Within ML-r²SCAN, MgDy2O4 (space group R-3m, #166) is found to have a highest infrared-active longitudinal optical mode frequency of 697 cm^-1.